ML estimates for known or invented materials:

With ML-HSE06 + SOC, we obtain for the In0.5625Ga0.4375As0.5625Sb0.4375/In0.75Al0.25As0.6875Sb0.3125 heterojunction (substrate: InAs(001)) (remark: this method failed a lab check) a band offset CBM(second layer) − CBM(first layer) of 0.10 eV. Calculations on the GaAs1−xPx (x = 0.375)/Si1−xGex (x = 0.53125) heterojunction (substrate: GaAs(110)) with ML-HSE06 + SOC (remark: this method failed a lab check) yield a band offset CBM(second layer) − CBM(first layer) of -0.25 eV. Calculations on CsSr2Br5 (space group Cmcm) (temperature: 300) with ML-DFT-r2SCAN yield a direction-averaged phonon thermal conductivity of the isotopically pure crystal at 300 K from the Boltzmann transport equation with r2SCAN of 0.47 W/(m·K). Calculations on K2TlS4 (space group P21/c) with ML-DFT-r2SCAN yield a r2SCAN-calculated ε_inf of 4.38. Calculations on a (331)-oriented surface of LiTiPd6 (space group Fm-3m) with ML-DFT-r2SCAN yield a work function Φ of 4.41 eV. Calculations on melt-quenched amorphous silicon tantalum yttrium oxynitride (Si0.52Ta0.43Y0.05O1.284N0.604) with ML-DFT-HSE06 (remark: a learned potential made the glass) yield an estimated bandgap energy with band tails included of 3.40 eV. Calculations on a (410)-oriented surface of SrCuAs (space group Pnma) with an ML model of the study of adsorption in HSE06 (starting from r2SCAN's structures) yield an energy of adsorption of CO from the Heyd–Scuseria–Ernzerhof (HSE06) functional of -0.86 eV. Calculations on the Te(i) defect in Be2TeSe (space group I-42d) (under the most favorable growth conditions for the defect) with ML-r2SCAN with HSE06 band edges (remark: further charges may be stable) yield a formation energy (EF = Eg/2) of 4.53 eV.